Estimated by a model fitted to DFT

Formula, Space group, System, Method, Result
ZrSiO4, I41/amd, "Y interstitial in charge state +1, zircon-type", surrogate HSE06, rate-limiting migration barrier 0.33 eV
wurtzite GaN, -, P_i^+5, ML-r2SCAN, kinetic barrier to long-range diffusion 2.38 eV
bulk 2H-MoS2, -, Ta(i)(+3), estimated r2SCAN, energy barrier for diffusion (excluding formation) 1.57 eV
wurtzite AlN, -, Cl_N–V_N complex carrying total charge +3, estimated r2SCAN, diffusion barrier 4.53 eV
CdTe, F-43m, "+2 state of diffusing Zr interstitials, zinc-blende", ML-predicted r2SCAN, migration barrier 1.24 eV
SiC, P63mc, "0 state of Si-site Zr with an adjacent Si vacancy, 4H", ML-predicted HSE06, migration barrier 5.65 eV
zinc-blende ZnS, -, interstitial N [-3], ML-estimated r2SCAN, hopping barrier for long-range diffusion 1.64 eV
CaF2, -, "0 state of Cu on interstitial sites, fluorite-type", estimated r2SCAN, activation energy for migration 0.98 eV
zinc-blende AlAs, -, Co interstitial in charge state 0, ML-HSE06, migration barrier 0.42 eV
Ga2O3, C2/m, "vacancy-mediated I diffusion, β-phase, on O's site, paired with a vacancy of O, charge +1", ML-r2SCAN, migration barrier 3.48 eV
La2O3, P-3m1, "+1 state of the Cl_O–V_O complex, hexagonal", ML-r2SCAN, migration enthalpy 2.5 eV
TaN, -, "Ta-site B with an adjacent Ta vacancy, WC-type", estimated r2SCAN, rate-limiting migration barrier 3.16 eV
BN, F-43m, "interstitial Cr atom with charge +2, zinc-blende", estimated r2SCAN, diffusion barrier 2.44 eV
germanium, -, Hf_Ge + V_Ge complex [-1], ML-estimated HSE06, rate-limiting migration barrier 1.8 eV
HfSiO4, -, "+3 state of Sc atom at an interstitial site, zircon-type", estimated r2SCAN, diffusion barrier 0.73 eV
bulk 2H-WSe2, -, -1 state of the interstitial Sb atom, ML-predicted r2SCAN, migration barrier 1.05 eV
TiN, Fm-3m, "Be_Ti–V_Ti pair, rock-salt", ML-r2SCAN, energy barrier for diffusion (excluding formation) 3.11 eV
silicon, -, "Hf atom at an interstitial site, q = +4", surrogate r2SCAN, migration enthalpy 1.72 eV
Y2O3, -, "Si_O-V_O pair with charge -2, bixbyite", ML-predicted HSE06, migration energy 3.01 eV
C, -, "S on interstitial sites in charge state +2, diamond-cubic", ML-predicted r2SCAN, migration enthalpy 2.25 eV
ZrO2, P42/nmc, "Mn migration by the interstitial mechanism, tetragonal, charge +1", surrogate r2SCAN, migration energy 2.08 eV
HfO2, P21/c, "Se in interstitial configuration carrying total charge +4, monoclinic", surrogate r2SCAN, migration barrier 2.8 eV
ZnO, -, "Ti on interstitial sites in charge state +1, wurtzite", ML-predicted HSE06, migration barrier 1.12 eV